ML estimates for possibly hypothetical materials:

| formula | space group | system | theory | remark | result |
|---|---|---|---|---|---|
| amorphous In49Ga34Ta17 oxide | - | - | ML-r2SCAN+rVV10 | a learned potential made the glass | Young's modulus 107 GPa |
| amorphous indium-germanium-antimony-sulfur (15 at.% In, 14 at.% Ge, 19 at.% Sb and 52 at.% S) | - | - | ML-r2SCAN with HSE06's shift | a learned potential made the glass; this method failed a lab check | predicted Tauc gap 0.96 eV |
| SrHfO₃(010)/Rb₂CaH₄(001) heterojunction | - | - | ML-r2SCAN+rVV10 with HSE06 band edges | - | valence offset (film less substrate) -0.25 eV |
| Mo₅Se₄S₆ | R3m, No. 160 | temperature: 300 | ML-r2SCAN+D4 | - | mean lattice thermal conductivity with one isotope of each element at 300 K by the Boltzmann equation in r2SCAN 53 W/(m K) |